formula & symmetry & theory & imaginary part of the dielectric constant due to interband transitions at 5 eV \\
\hline
tetragonal ZrIr$_2$Au$_4$Ge$_4$ & I$\bar{4}$ & ML-DFT-r2SCAN & 9.4 \\
tetragonal Pd$_4$SrZn$_{15}$ & P4/mmm & ML-DFT-r2SCAN & 4.84 \\
ScSn10BiSe12 & P-4m2 & ML-r²SCAN+rVV10 & 5.84 \\
WNiPd6 & P321 & ML-DFT-r2SCAN & 6.24 \\
V64RhAl31C32 & P-6m2 & ML-DFT-r2SCAN & 12.7 \\
tetragonal Ca$_4$AuGe$_3$ & P4/mmm & ML-DFT-r2SCAN & 6.12 \\
triclinic Ti$_2$CuNi$_9$ & P$\bar{1}$ & ML-DFT-r2SCAN & 7.20 \\
orthorhombic Mn$_2$Pt$_5$Ge & Cmmm & ML-DFT-r2SCAN & 7.69 \\
cubic CoAuZn2 & Fm-3m, No. 225 & ML-DFT-r2SCAN & 6.75 \\
Al5Zn10Ru9 & Cmmm & ML-DFT-r2SCAN & 9.5 \\
Nb4WRh5 & P4/mmm & ML-DFT-r2SCAN & 14.0 \\
tetragonal TiFe$_2$Zn$_2$C & P4/mmm & ML-DFT-r2SCAN & 9.9 \\
hexagonal GdPdIn & P$\bar{6}$2m & ML-DFT-r2SCAN & 7.28 \\
Hf2Sc & P63/mmc & ML-DFT-r2SCAN & 6.65 \\
YScIrMg & F-43m & ML-DFT-r2SCAN & 9.6 \\
BaGa7 & Fm-3m & ML-DFT-r2SCAN & 3.05 \\